CsKNbVSe6 in Cmm2, #35 by ML-r2SCAN+U+rVV10 shifted to the HSE06 gap => RI (long-wavelength limit) 2.81
KCuHgSiTe4 in P31, #144 by ML-r2SCAN+rVV10 shifted to the HSE06 gap => RI (long-wavelength limit) 2.95
C5H12GaN in P21/c, #14 by ML-r2SCAN+rVV10 shifted to the HSE06 gap => RI (long-wavelength limit) 1.62
GdCrSeO6 in P1, #1 by ML-r2SCAN+U shifted to the HSE06 gap => RI (long-wavelength limit) 2.02
Na2CdTiO4 in I-4, #82 by ML-r2SCAN shifted to the HSE06 gap => RI (long-wavelength limit) 1.77
BeGaBO4 in R3, #146 by ML-r2SCAN shifted to the HSE06 gap => RI (long-wavelength limit) 1.68
C8H22Al2F2N2O8P2 in P-1, #2 by ML-r2SCAN+rVV10 shifted to the HSE06 gap => RI (long-wavelength limit) 1.523
C8H16Cl2O2Hf in C2/c by ML-r2SCAN+rVV10 shifted to the HSE06 gap => RI (long-wavelength limit) 1.67
C9H11FCuN6 in Pmn21, #31 by ML-r2SCAN+rVV10 shifted to the HSE06 gap => RI (long-wavelength limit) 1.68
ScInSnF6 in P-1, #2 by ML-r2SCAN+rVV10 shifted to the HSE06 gap => RI (long-wavelength limit) 1.80
Nd(HF)(BF4)2F in P21/m by ML-r2SCAN shifted to the HSE06 gap => RI (long-wavelength limit) 1.396
Rb2Ca12Te4Se7S3 in P-1, #2 by ML-r2SCAN+rVV10 shifted to the HSE06 gap => RI (long-wavelength limit) 2.24